Formula & Symmetry & System & Functional & Remark & Result \\
\hline
BaCuSi$_{2}$W$_{3}$O$_{12}$ & I4/mmm & - & ML-r2SCAN & without LO-TO splitting & highest zone-center phonon 975 cm-1 \\
ZrTi4Ge5 & R-3m & - & ML-r2SCAN, quasi-harmonic to first order & - & mean linear thermal expansion at 300 K by r2SCAN 10.6 10⁻⁶/K \\
Bi impurity in Mo at T = 400 K & - & - & ML-r2SCAN & - & free energy of segregation to grain boundaries -1.65 eV \\
LiGa$_{3}$P$_{2}$S$_{2}$(001) slab & P-4m2 & - & ML-r2SCAN & - & ionization potential 4.08 eV \\
In0.8125Al0.1875Sb/In0.3125Al0.6875Sb on In0.625Al0.375Sb(001) & - & - & ML-HSE06 + spin-orbit coupling & this method failed a lab check & hole barrier from the first layer into the second 0.18 eV \\
Y7ScMn8Co8Ge16 & I-4 & - & ML-r2SCAN, quasi-harmonic to first order & - & mean linear thermal expansion at 300 K by r2SCAN 12.4 10⁻⁶/K \\
K$_{3}$TaTe$_{3}$S & R3m & temperature: 300 & ML-r2SCAN & - & mean lattice thermal conductivity with one isotope of each element at 300 K by the Boltzmann equation in r2SCAN 0.306 W/(m K) \\
CeW$_{3}$(110) slab & Fm-3m & - & ML-RPBE & - & adsorption energy of H by RPBE -0.74 eV \\
C2/m AlNbO4(001) on F-43m AlSb(110) & - & - & ML-r2SCAN+rVV10 & this method failed a lab check & work of separation 0.51 J/m² \\
amorphous N60Si40 oxide & - & - & ML-r2SCAN with HSE06's shift & a learned potential made the glass; this method failed a lab check & predicted Tauc gap 4.67 eV \\
Nb$_{3}$Pt/GaN(0001) Schottky contact & - & - & ML-r2SCAN & - & interface energy 0.96 J/m² \\
Ir3OIn4 & R3 & - & ML-r2SCAN & - & plasma frequency 2.48 eV \\